Surrogate-model predictions

ML-predicted r²SCAN+rVV10 gives TaSi₂(101̄0) on Ta₂GaC(0001) an interfacial work of separation of 4.27 J/m^2.

ML-predicted r²SCAN+rVV10 gives Pa(101) on LuMg(100) an interfacial work of separation of 3.06 J/m^2.

ML-predicted r²SCAN+rVV10 gives NbP(001) on K₂PtCl₆(100) (remark: this method failed a lab check: work of separation) an interfacial work of separation of 1.91 J/m^2.

ML-predicted r²SCAN+rVV10 gives Ti₂InN(0001) on NbSb₂(101̄) an interfacial work of separation of 2.76 J/m^2.

ML-predicted r²SCAN+rVV10 gives HfSi(001) on VH₂(111) an interfacial work of separation of 2.27 J/m^2.

ML-predicted r²SCAN+rVV10 gives SiGe(110) on Li₃Sb(110) an interfacial work of separation of 1.28 J/m^2.

ML-predicted r²SCAN+rVV10 predicts that Mo₂C(010) on Ta₃N₅(001) (remark: this method failed a lab check: work of separation) has an interfacial work of separation of 3.21 J/m^2.

ML-predicted r²SCAN+rVV10 predicts that P63/mmc Ti(0001) on Fd-3m LuRh2(100) has an interfacial work of separation of 4.68 J/m^2.

ML-predicted r²SCAN+rVV10 predicts that I41/amd Mo2N(001) on Fm-3m Ar(100) (remark: this method failed a lab check: work of separation) has an interfacial work of separation of 0.26 J/m^2.

ML-predicted r²SCAN+rVV10 gives Cu₆Sn₅(100) on In₂Se₃(101̄0) (remark: this method failed a lab check: work of separation) an interfacial work of separation of 0.83 J/m^2.

ML-predicted r²SCAN+rVV10 gives the Tl(0001)/Bi₂O₃(010) (bismite structure) interface (remark: this method failed a lab check: a work of adhesion's change between two substrates) an interfacial work of separation of 0.48 J/m^2.

ML-predicted r²SCAN+rVV10 gives RhSi(110) on InGaAs₂(100) [zincblende (110)] (remark: this method failed a lab check: work of separation) an interfacial work of separation of 1.37 J/m^2.

ML-predicted r²SCAN+rVV10 predicts that Fm-3m Co2FeAl(110) on Fm-3m HfO2(110) (remark: this method failed a lab check: work of separation) has an interfacial work of separation of 1.54 J/m^2.

ML-predicted r²SCAN+rVV10 predicts that YSe(100) on Ba₃As₂O₈(0001) (remark: this method failed a lab check: work of separation) has an interfacial work of separation of 0.47 J/m^2.

ML-predicted r²SCAN+rVV10 gives TaB₂(0001) on Sn(100) an interfacial work of separation of 3.2 J/m^2.

ML-predicted r²SCAN+rVV10 predicts that ZrMo₂(100) on PtAl(100) has an interfacial work of separation of 3.43 J/m^2.